{"compound": "orthorhombic Mg₂GaAlO₅", "space_group": "Ima2, No. 46", "method": "ML-r2SCAN", "max. e31,f (clamped film) [C m⁻²]": 0.6}
{"compound": "tetragonal Cr₆InSe₂S₁₄", "space_group": "P4mm, No. 99", "method": "ML-r2SCAN", "max. e31,f (clamped film) [C m⁻²]": 0.10}
{"compound": "Zr2Pd2InAl", "space_group": "I-42d", "method": "ML-r2SCAN", "max. e31,f (clamped film) [C m⁻²]": 0.14}
{"compound": "AgInCr2O8", "space_group": "I-4m2", "method": "ML-r2SCAN", "max. e31,f (clamped film) [C m⁻²]": 0.4}